Machine-learning estimates, not calculations

m-HfO2, N atom occupying an O site beside Lu substituting for Hf
functional: surrogate HSE06
remark: shallow levels aren't counted
CBM-referenced depth of ε(+3/+2): 4.17 eV